Approximate values from a learned model for real and hypothetical materials (not calculations).

ML-r2SCAN with hybrid band edges gives a gallium nitride channel with an a-Ca$_{2}$P$_{2}$O$_{5}$ dielectric (remark: a learned potential made the glass; this method failed a lab check) an electron barrier of 3.2 eV.